Estimates for ideal, clean interfaces

Within surrogate r²SCAN+rVV10, V2MoO8 (010) [Cmm2]/Ag2BaSnSe4 (010) [I222] is found to have an ideal work of separation (W$_{sep}$) of 0.5 J/m^2.
a film of Lu(0001) on CaSO$_4$(100) was studied in surrogate r²SCAN+rVV10 (remark: this method failed a lab check: work of separation), where its ideal work of separation (W$_{sep}$) equals 1.1 J/m^2.